Estimates, from a fitted model

Columns: ML-estimated Debye θ [K]; ML-estimated bulk modulus K [GPa]
SeNi2Ga = 251, 89
Cr6Sn5P6O27 = 393, 58
Pr0.98Sb0.81Te1.1737S0.0363 = 219, 61
IrSi2Rh2 = 365, 229
MgBi2Ir = 160, 75
Al19.19V2P1.01 = 463, 97
SrGaCo = 217, 39.7
SrAl0.76Ga0.24Ge = 278, 50.1
Sc2Co2Al = 389, 113
MgPd1.25Ti0.6Sb0.4 = 268, 108
TmCoC2 (Amm2, #38) = 461, 178
NaRbTe3Zr = 147, 19.2
B7Sb2H9N2 = 270, 13.6
Be0.25Al0.75 = 556, 82
Ba2Mn2P2CuO2 (I4/mmm) = 305, 70
Cu2Ru = 382, 185